A fitted model's guesses for known or invented materials (not simulated directly)

At the ML-r2SCAN with hybrid band edges level, a-HfMgO3 in contact with InGaAs2 (remark: a learned potential made the glass; this method failed a lab check) shows a conduction band discontinuity (barrier for electrons) of 2.9 eV.